## Zn$_{2}$AlCN (P2$_{1}$), temperature: 300
ML-DFT-r2SCAN results
isotope-pure κ$_{ph}$ at T = 300 K, averaged over directions (BTE, r2SCAN): 8.8 W/mK

## YInO$_{3}$ (R3c), temperature: 300
ML-DFT-r2SCAN results
isotope-pure κ$_{ph}$ at T = 300 K, averaged over directions (BTE, r2SCAN): 11.4 W/mK

## ZrOS (P4/nmm)
ML-DFT-r2SCAN results
isotope-pure κ$_{ph}$ at T = 300 K, averaged over directions (BTE, r2SCAN): 16.3 W/mK

## YOCl (P4/nmm), at 300 K
ML-DFT-r2SCAN results
phonon thermal conductivity of the isotopically pure crystal: 5.5 W/mK

## NbSmO$_{4}$ (I4$_{1}$/amd)
ML-DFT-r2SCAN results
isotope-pure κ$_{ph}$ at T = 300 K, averaged over directions (BTE, r2SCAN): 7.3 W/mK

## chalcopyrite MgSnSb$_{2}$
ML-r2SCAN+rVV10 results
isotope-pure κ$_{ph}$ at T = 300 K, averaged over directions (BTE, r2SCAN): 7.9 W/mK

## NaScV$_{2}$O$_{7}$ (P2$_{1}$), at 300 K
ML-DFT-r2SCAN results
phonon thermal conductivity of the isotopically pure crystal: 1.35 W/mK

## YZrTaO$_{6}$ (P312), temperature: 300
ML-DFT-r2SCAN results
isotope-pure κ$_{ph}$ at T = 300 K, averaged over directions (BTE, r2SCAN): 6.5 W/mK

## Ga4SnP2S (I-42m)
ML-r2SCAN+rVV10 results
isotope-pure κ$_{ph}$ at T = 300 K, averaged over directions (BTE, r2SCAN): 16.8 W/mK

## MnSi$_{6}$TcSnOs$_{2}$ (I-4c2), temperature: 300
ML-DFT-r2SCAN results
isotope-pure κ$_{ph}$ at T = 300 K, averaged over directions (BTE, r2SCAN): 4.5 W/mK

## Ra$_{2}$OSe (Cm)
ML-DFT-r2SCAN results
isotope-pure κ$_{ph}$ at T = 300 K, averaged over directions (BTE, r2SCAN): 1.60 W/mK

## MgHgSi2P4 (I-4), at 300 K
ML-DFT-r2SCAN results
phonon thermal conductivity of the isotopically pure crystal: 6.7 W/mK

## Mn$_{3}$Sn(PO$_{4}$)$_{4}$ (Pm), at 300 K
ML-r2SCAN+U results
phonon thermal conductivity of the isotopically pure crystal: 4.0 W/mK

## AgPbSbTe$_{3}$ (P3m1), at 300 K
ML-DFT-r2SCAN results
phonon thermal conductivity of the isotopically pure crystal: 0.58 W/mK

## RbGa$_{3}$(TeO$_{3}$)$_{2}$F$_{6}$ (P6$_{3}$mc), at 300 K
ML-DFT-r2SCAN results
phonon thermal conductivity of the isotopically pure crystal: 1.76 W/mK

## NaCdBSe3 (P-1), at 300 K
ML-r2SCAN+rVV10 results
phonon thermal conductivity of the isotopically pure crystal: 0.64 W/mK

## CaMn$_{10}$HgBr$_{24}$ (R3), at 300 K
ML-r2SCAN+U+rVV10 results
phonon thermal conductivity of the isotopically pure crystal: 0.77 W/mK

## EuZn(SO$_{4}$)$_{2}$ (P-3), at 300 K
ML-DFT-r2SCAN results
phonon thermal conductivity of the isotopically pure crystal: 1.50 W/mK

## NaHoO2 (R-3m), at 300 K
ML-DFT-r2SCAN results
phonon thermal conductivity of the isotopically pure crystal: 8.6 W/mK

## Ca$_{4}$Al$_{2}$Sb$_{2}$Se$_{3}$ (C2/m)
ML-DFT-r2SCAN results
isotope-pure κ$_{ph}$ at T = 300 K, averaged over directions (BTE, r2SCAN): 3.3 W/mK

## RbRaAs (Pnma)
ML-r2SCAN+rVV10 results
isotope-pure κ$_{ph}$ at T = 300 K, averaged over directions (BTE, r2SCAN): 0.64 W/mK

## Ca$_{3}$GaSb$_{3}$ (Pnma)
ML-r2SCAN+rVV10 results
isotope-pure κ$_{ph}$ at T = 300 K, averaged over directions (BTE, r2SCAN): 1.57 W/mK

## K$_{2}$NiGeO$_{4}$ (Pc), temperature: 300
ML-DFT-r2SCAN results
isotope-pure κ$_{ph}$ at T = 300 K, averaged over directions (BTE, r2SCAN): 1.36 W/mK

## Ca$_{2}$MgAs$_{2}$ (Ibam)
ML-r2SCAN+rVV10 results
isotope-pure κ$_{ph}$ at T = 300 K, averaged over directions (BTE, r2SCAN): 2.66 W/mK